Formula & Space group & Method & me* [mₑ] \\
\hline
Li3BaWN3 & I4 & ML-r2SCAN & 1.28 \\
Ag1 Ge4 O13 Pr3 & P-1 & ML-r2SCAN & 0.47 \\
NH4Au(SCN)2 & C2/c & ML-r²SCAN+rVV10 & 0.87 \\
Al2 O6 Te1 & P-31m & ML-r2SCAN & 0.41 \\